Estimated by a model fitted to DFT

crystal, method, remark, result
film of HfIr3(111) [Pm-3m] on NdPdBi(110) [F-43m], surrogate r²SCAN+rVV10, this method failed a lab check: work of separation, work of separation per unit area 2.96 J/m^2
film of Cs(110) [Im-3m] on Bi2Ir2O7(110) [Fd-3m], surrogate r²SCAN+rVV10, -, work of separation per unit area 1.37 J/m^2
Fm-3m Rh(111) on Fm-3m LaP(100), surrogate r²SCAN+rVV10, this method failed a lab check: work of separation, work of separation per unit area 2.82 J/m^2
film of YSi2(10-11) [P6/mmm] on Cu3TaS4(110) [P-43m], surrogate r²SCAN+rVV10, this method failed a lab check: work of separation, work of separation per unit area 0.91 J/m^2
P-3m1 Sm2O2S(0001) on I4/mmm CaO2(001), surrogate r²SCAN+rVV10, -, work of separation per unit area 0.88 J/m^2
P6/mmm YSi2(10-10) on I41/amd Sn(101), surrogate r²SCAN+rVV10, -, work of separation per unit area 1.14 J/m^2
Be(0001)/V2C(110) interface, surrogate r²SCAN+rVV10, "this method has passed no lab check, and failed one on pairs that react", interface separation energy 3.69 J/m^2
Ru(0001)/MoSi-terminated Mo3Si(001) interface, surrogate r²SCAN+rVV10, "this method has passed no lab check, and failed one on pairs that react", interface separation energy 4.91 J/m^2
film of PrPt2(110) [Fd-3m] on ZnS(110) [F-43m], surrogate r²SCAN+rVV10, this method failed a lab check: work of separation, work of separation per unit area 1.56 J/m^2
film of FeB(210) [Pnma] on ErMg(110) [Pm-3m], surrogate r²SCAN+rVV10, -, work of separation per unit area 2.96 J/m^2
film of TiSi(001) [Pnma] on Sr3SiO5(101) [P4/ncc], surrogate r²SCAN+rVV10, this method failed a lab check: work of separation, work of separation per unit area 1.65 J/m^2
film of MoO2(10-1) [P21/c] on RuB2(110) [Pmmn], surrogate r²SCAN+rVV10, -, work of separation per unit area 2.03 J/m^2
film of LiRhO2(10-14) [R-3m] on Te(10-10) [P3121], surrogate r²SCAN+rVV10, -, work of separation per unit area 0.99 J/m^2
R32 Ni3S2(01-12) on I-4 Zr3Te(110), surrogate r²SCAN+rVV10, -, work of separation per unit area 4.42 J/m^2
film of Tl(10-10) [P63/mmc] on CdSe(11-20) [P63mc], surrogate r²SCAN+rVV10, this method failed a lab check: work of separation, work of separation per unit area 0.42 J/m^2
film of HoTl(111) [Pm-3m] on MgMoN2(10-10) [P63/mmc], surrogate r²SCAN+rVV10, this method failed a lab check: work of separation, work of separation per unit area 2.18 J/m^2
film of VIr3(111) [Pm-3m] on HfIr3(100) [Pm-3m], surrogate r²SCAN+rVV10, -, work of separation per unit area 5.5 J/m^2
Ba(110)/polar orthorhombic hafnia-type ZrO2(110) interface, surrogate r²SCAN+rVV10, this method failed a lab check: a work of adhesion's change between two substrates, interface separation energy 1.2 J/m^2
film of In(110) [I4/mmm] on V3B4(110) [Immm], surrogate r²SCAN+rVV10, -, work of separation per unit area 2.24 J/m^2
film of Fe(111) [Im-3m] on LaS(100) [Fm-3m], surrogate r²SCAN+rVV10, -, work of separation per unit area 1.36 J/m^2
film of Ru(10-10) [P63/mmc] on CdCN2(01-12) [R-3m], surrogate r²SCAN+rVV10, this method failed a lab check: work of separation, work of separation per unit area 1.46 J/m^2
film of Nb2GaC(0001) [P63/mmc] on ZrN(100) [Fm-3m], surrogate r²SCAN+rVV10, -, work of separation per unit area 2.64 J/m^2
Sc(0001)/V-terminated V2AlC(0001) interface, surrogate r²SCAN+rVV10, "this method has passed no lab check, and failed one on pairs that react", interface separation energy 3.92 J/m^2
film of TmTl(111) [Pm-3m] on W2C(010) [Pbcn], surrogate r²SCAN+rVV10, -, work of separation per unit area 3.5 J/m^2
film of Li3Sb(110) [Fm-3m] on SiO2(001) [P41212], surrogate r²SCAN+rVV10, -, work of separation per unit area 2.1 J/m^2
Fe(110)/LaPO4(001) interface, surrogate r²SCAN+rVV10, this method failed a lab check: a work of adhesion's change between two substrates, interface separation energy 1.05 J/m^2
film of LaMg(100) [Pm-3m] on SrGa4(112) [I4/mmm], surrogate r²SCAN+rVV10, -, work of separation per unit area 1.79 J/m^2
film of Pt(100) [Fm-3m] on MoP(10-10) [P-6m2], surrogate r²SCAN+rVV10, -, work of separation per unit area 4.3 J/m^2
film of Ta2AlC(0001) [P63/mmc] on CaF2(110) [Fm-3m], surrogate r²SCAN+rVV10, this method failed a lab check: work of separation, work of separation per unit area 0.82 J/m^2
Pm-3m LaPb3(111) on P63/mmc Ti2GaC(0001), surrogate r²SCAN+rVV10, -, work of separation per unit area 2.84 J/m^2
film of NbN(10-10) [P-6m2] on BaAg5(10-10) [P6/mmm], surrogate r²SCAN+rVV10, -, work of separation per unit area 1.83 J/m^2
film of HfZrO4(101) [P-1] [baddeleyite (-101)] on K2PtCl4(201) [P4/mmm], surrogate r²SCAN+rVV10, -, work of separation per unit area 0.52 J/m^2